amorphous Ge36As23Te28S13 was studied in ML-r2SCAN+rVV10 (remark: a learned potential made the glass), where its formation energy relative to the pure elements equals 0.02 eV atom⁻¹.